Learned estimates of DFT results for materials that may not exist.

Formula & Space group & System & Method & Remark & Result \\
\hline
amorphous SiO$_2$-Y$_2$O$_3$-TiO$_2$ (molar ratio 81.7:7.5:10.8) & - & - & ML-r2SCAN & a learned potential made the glass & formation energy -3.06 eV/atom \\
tungsten disilicide (110)/MoSSe monolayer (S side down) junction & - & - & ML-r²SCAN+rVV10 & - & unrelaxed work of separation 1.08 J/m² \\
SnHgSbAs(0 1 0) slab & Cc, no. 9 & - & ML-RPBE & - & adsorption energy of O by RPBE 1.03 eV \\
Ba2Sr4Ca3W3O18 & Pm & - & ML-r²SCAN+rVV10 & - & hole mass 5.7 m_e \\
CoFe$_3$Al$_{11}$Sr$_2$(1 1 1) slab & Fm$\bar{3}$m, no. 225 & - & ML-r2SCAN & - & surface energy 1.20 J/m² \\
MoPuBaK$_2$O$_7$ & P4/mbm, no. 127 & - & ML-r²SCAN+U and HSE06 & - & static permittivity 32.5 \\
Al3Sc(111) on C-ended Ti3AlC(001) (antiperovskite structure) & - & - & ML-r²SCAN+rVV10 & this method failed a lab check & work of separation 2.67 J/m² \\
PdIr$_4$Y$_9$ & P6$_3$/mmc, no. 194 & - & ML-r2SCAN & - & bulk modulus 79 GPa \\
CrMgF$_6$ & R$\bar{3}$, no. 148 & - & ML-r²SCAN+U and HSE06 & - & static permittivity 5.83 \\
amorphous TeO$_2$-SiO$_2$-La$_2$O$_3$ (molar ratio 50.9:33.5:15.6) & - & - & ML-r²SCAN with HSE06's shift & a learned potential made the glass; this method failed a lab check & estimated Tauc gap 4.00 eV \\
arsenic & R$\bar{3}$m, no. 166 & dilute solid solution of niobium & ML-r²SCAN+rVV10 & - & heat of solution from its element 0.79 eV \\
BSF & P2$_1$/m, no. 11 & - & ML-r²SCAN+rVV10 & - & hole mass 0.76 m_e \\
amorphous Se$_{39}$Sb$_{31}$Ge$_{19}$Si$_{11}$ & - & - & ML-r²SCAN+D3 & a learned potential made the glass & formation energy -0.09 eV/atom \\
ordered Mg$_{0.5}$Zn$_{0.5}$Se(0 0 1) slab & P$\bar{4}$m2, no. 115 & - & an ML model of the study of adsorption in HSE06 (starting from r²SCAN+rVV10's structures) & - & adsorption energy of CO by HSE06 -0.19 eV \\
Ga$_2$Zn$_2$Y(1 0 7) slab & I4/mmm, no. 139 & - & ML-RPBE & - & adsorption energy of H by RPBE -0.05 eV \\
C10H18O2 & C2 & - & ML-HSE06 & - & estimated band gap 6.14 eV \\